formula; method; remark; result
junction between β-(AlₓGa₁₋ₓ)₂O₃ (x = 0.75) and β-(InₓGa₁₋ₓ)₂O₃ (x = 0.125), pseudomorphic on β-Al₀.₇₅In₀.₅Ga₀.₇₅O₃(2̄01); an ML model of a dielectric-dependent hybrid + spin-orbit coupling; this method failed a lab check; VBO (β-Al₁.₅Ga₀.₅O₃ relative to β-In₀.₂₅Ga₁.₇₅O₃) -0.40 eV
CaZrO3/KNbO3 on PbZr0.5Ti0.5O3(001); an ML model of a dielectric-dependent hybrid + spin-orbit coupling; this method failed a lab check; VBO (CaZrO₃ relative to KNbO₃) -0.57 eV
junction between PbSnₓTi₁₋ₓO₃ (x = 0.5) and lanthanum lutetium oxide, pseudomorphic on SrHfO₃(001); an ML model of a dielectric-dependent hybrid + spin-orbit coupling; this method failed a lab check; VBO (PbSn₀.₅Ti₀.₅O₃ relative to LaLuO₃) 0.35 eV
junction between LaAlₓIn₁₋ₓO₃ (x = 0.25) and BaₓPb₁₋ₓTiO₃ (x = 0.5), pseudomorphic on LaScO₃(001); an ML model of a dielectric-dependent hybrid + spin-orbit coupling; this method failed a lab check; VBO (LaAl₀.₂₅In₀.₇₅O₃ relative to Ba₀.₅Pb₀.₅TiO₃) -0.62 eV
junction between β-Al₁.₂₅In₀.₂₅Ga₀.₅O₃ and β-(AlₓGa₁₋ₓ)₂O₃ (x = 0.375), pseudomorphic on β-Ga₂O₃(010); an ML model of a dielectric-dependent hybrid + spin-orbit coupling; this method failed a lab check; VBO (β-Al₁.₂₅In₀.₂₅Ga₀.₅O₃ relative to β-Al₀.₇₅Ga₁.₂₅O₃) -0.17 eV
β-Al1.25Ga0.75O3/β-Al1.5Ga0.5O3 on β-Ga2O3(010); an ML model of a dielectric-dependent hybrid + spin-orbit coupling; this method failed a lab check; VBO (β-Al₁.₂₅Ga₀.₇₅O₃ relative to β-Al₁.₅Ga₀.₅O₃) 0.07 eV
junction between strontium stannate and calcium stannate, pseudomorphic on SrTiO₃(001); an ML model of a dielectric-dependent hybrid + spin-orbit coupling; this method failed a lab check; VBO (SrSnO₃ relative to CaSnO₃) 0.05 eV
junction between β-AlₓIn₁₋ₓGaO₃ (x = 0.5) and β-Al₀.₂₅In₀.₂₅Ga₁.₅O₃, pseudomorphic on β-Al₀.₇₅In₀.₂₅GaO₃(2̄01); an ML model of a dielectric-dependent hybrid + spin-orbit coupling; this method failed a lab check; VBO (β-Al₀.₅In₀.₅GaO₃ relative to β-Al₀.₂₅In₀.₂₅Ga₁.₅O₃) 0.29 eV
junction between β-(AlₓIn₁₋ₓ)₂O₃ (x = 0.75) and β-Ga₂O₃, pseudomorphic on β-Al₀.₂₅Ga₁.₇₅O₃(010); an ML model of a dielectric-dependent hybrid + spin-orbit coupling; this method failed a lab check; VBO (β-Al₁.₅In₀.₅O₃ relative to β-Ga₂O₃) -0.22 eV
junction between BaₓCa₁₋ₓHfO₃ (x = 0.5) and BaₓPb₁₋ₓTiO₃ (x = 0.5), pseudomorphic on YInO₃(001); an ML model of a dielectric-dependent hybrid + spin-orbit coupling; this method failed a lab check; VBO (Ba₀.₅Ca₀.₅HfO₃ relative to Ba₀.₅Pb₀.₅TiO₃) -1.35 eV
junction between PbZrₓTi₁₋ₓO₃ (x = 0.25) and strontium hafnate, pseudomorphic on Ba₀.₅Pb₀.₅SnO₃(001); an ML model of a dielectric-dependent hybrid + spin-orbit coupling; this method failed a lab check; VBO (PbZr₀.₂₅Ti₀.₇₅O₃ relative to SrHfO₃) 1.34 eV
junction between β-(AlₓGa₁₋ₓ)₂O₃ (x = 0.375) and β-(AlₓIn₁₋ₓ)₂O₃ (x = 0.75), pseudomorphic on β-Al₁.₂₅In₀.₂₅Ga₀.₅O₃(001); an ML model of a dielectric-dependent hybrid + spin-orbit coupling; this method failed a lab check; VBO (β-Al₀.₇₅Ga₁.₂₅O₃ relative to β-Al₁.₅In₀.₅O₃) 0.15 eV